Surrogate-model predictions

Q: What does ML-HSE06 give for one Cl atom in an interstitial position paired with a single Li interstitial at nearest-neighbour distance in beta-Ga2O3 (space group C2/m)?
A: The binding energy for E_F pinned at the conduction band's bottom is 0.9 eV.

Task: estimate the ML-HSE06 result for a nearest-neighbor pair of aluminum at a germanium site and silver at a germanium site in diamond-cubic Ge (space group Fd-3m).
Answer: binding energy of the neutral pair 0.6 eV

Task: estimate the surrogate HSE06 result for the 1NN complex of the Ca_Al substitutional defect with one O atom in an interstitial position in wurtzite AlN (remark: shallow levels aren't counted).
Answer: E(+1/0) − E_VBM 0.65 eV

Q: What does ML-estimated HSE06 give for the Ta_Ca-V_F complex in CaF2 (space group Fm-3m)?
A: The charge-neutral pair binding energy is 1.16 eV.

Q: What does ML-HSE06 give for the Re_Si-F_i pair in 4H-SiC (remark: shallow levels aren't counted)?
A: The ε(0/-1) referenced to the valence band edge is 2.24 eV.

Task: estimate the surrogate HSE06 result for the Ga_La-N_O pair in hexagonal La2O3 (space group P-3m1) (remark: shallow levels aren't counted).
Answer: +3/+2 thermodynamic level (from VBM) 1.95 eV

Task: estimate the surrogate HSE06 result for a Ni atom at an interstitial site beside Pd at a Si site in silicon.
Answer: binding energy (positive if they attract) (Pd_Si(-1) + Ni_i(0) → Pd_Si–Ni_i(-1)) 0.53 eV

Task: estimate the estimated HSE06 result for Pd migration by the interstitial mechanism in In2O3 (space group Ia-3) (bixbyite, charge +3).
Answer: rate-limiting migration barrier 1.25 eV

Q: What does surrogate HSE06 give for a nearest-neighbor pair of a missing Hf atom and Br at an O site in HfSiO4 (space group I41/amd)?
A: The binding energy (positive if they attract) (between neutral defects) is 8.06 eV.

Q: What does ML-estimated HSE06 give for migration of interstitial W in SnO (space group P4/nmm) (tetragonal, charge +2)?
A: The energy barrier for diffusion (excluding formation) is 1.31 eV.

Task: estimate the estimated r2SCAN result for Sn atom at an interstitial site with charge 0 in ZrO2 (tetragonal).
Answer: long-range migration barrier 1.14 eV

Q: What does surrogate HSE06 give for a single Li atom replacing Si and the F-on-O substitution side by side in α-quartz SiO2 (remark: shallow levels aren't counted)?
A: The transition level above valence band (-1/-2) is 3.66 eV.

Task: estimate the surrogate HSE06 result for a complex of the N interstitial and a single Sc atom replacing Hf at nearest-neighbour separation in baddeleyite-type HfO2.
Answer: binding energy with pair and constituents neutral 2.57 eV

Task: estimate the surrogate r2SCAN result for S on the Cu site paired with a Cu vacancy in Cu (space group Fm-3m) (fcc).
Answer: rate-limiting migration barrier 0.83 eV

Task: estimate the ML-estimated HSE06 result for a single Ni interstitial with a single Zn atom replacing Al as its nearest neighbour in α-Al2O3.
Answer: neutral binding energy 4.18 eV

Q: What does ML-estimated HSE06 give for a B_Zr substitution paired with a Ti atom occupying a Zr site in HfZrO4 (space group Pc) (an ordered alloy) (remark: shallow levels aren't counted)?
A: The transition level for -3/-4 relative to the VBM is 5.54 eV.

Q: What does ML-predicted HSE06 give for the Sb_Be-Fe_i complex in wurtzite BeO (space group P63mc)?
A: The binding energy associated with Sb_Be(+3) + Fe_i(+3) → Sb_Be–Fe_i(+6) is -4.27 eV.

Q: What does surrogate HSE06 give for P on Si's site next to S on Si's site in zinc-blende SiGe (space group F-43m) (an ordered alloy) (remark: shallow levels aren't counted)?
A: The energy of the +1/0 transition below the conduction band bottom is 0.09 eV.

Task: estimate the estimated HSE06 result for As on O's site next to Fe on Ti's site in anatase TiO2 (space group I41/amd).
Answer: binding energy associated with As_O(-1) + Fe_Ti(-1) → As_O–Fe_Ti(-2) 0.23 eV

Task: estimate the surrogate HSE06 result for the nearest-neighbour pair of a single Y atom replacing Si and Ti at a site normally held by Si in β-Si3N4 (remark: shallow levels aren't counted).
Answer: energy of the -1/-2 transition below the conduction band bottom 1.51 eV

Q: What does estimated HSE06 give for the 1NN complex of a vacant O site with P substituting for Zn in wurtzite ZnO (space group P63mc)?
A: The complex binding energy, P_Zn(+1) + v_O(0) → P_Zn–v_O(+1) is 0.21 eV.

Q: What does estimated r2SCAN give for Ga_int in the -1 charge state in Y3Al5O12 (space group Ia-3d) (garnet)?
A: The long-range migration barrier is 0.72 eV.

Q: What does ML-predicted HSE06 give for Na on Y's site next to Nb on Y's site in bixbyite Y2O3 (remark: shallow levels aren't counted)?
A: The 0/-1 level, VBM-referenced is 4.05 eV.

Q: What does surrogate HSE06 give for selenium in place of one nitrogen atom next to substitutional silicon on the boron sublattice in hexagonal BN (remark: shallow levels aren't counted)?
A: The location of ε(+2/+1) above the valence band edge is 1.81 eV.